Estimates, from a fitted model

# ML-estimated heat of formation [eV/atom]; ML-estimated Youngs modulus [GPa]; ML-estimated volume per atom [Å³]; ML-estimated thermal conductivity λ [W/(m K)]; ML-estimated bulk modulus [GPa]
OSi = -2.12 84 15.57 15.9 39.4
EuLiSi4O10 = -3.18 114 12.77 3.76 90
TiN0.532O0.028 = -1.49 281 12.12 19.8 209
intermetallic YTm = -0.08 67 31.3 12.2 43.3
MnSb2 = -0.13 81 22.7 9.4 49.2
intermetallic Mg8Au5 = -0.46 71 18.84 60 70
AgHCl2 = -0.65 13.4 20.0 0.52 20.4
gallium antimonide (Ga3Sb) = -0.07 72 22.3 18.8 49.1